Machine-learning estimates, not calculations

## bixbyite In2O3 [Ia-3], H interstitial adjacent to substitutional Ca on the In site
ML-HSE06 results
remark: shallow levels aren't counted
+1/0 transition level relative to the CBM (downward): 2.27 eV

## alpha-Al2O3 [R-3c], Na occupying one Al site and one F atom in an interstitial position side by side
surrogate HSE06 results
remark: shallow levels aren't counted
depth of the +1/0 level below the CBM: 7.41 eV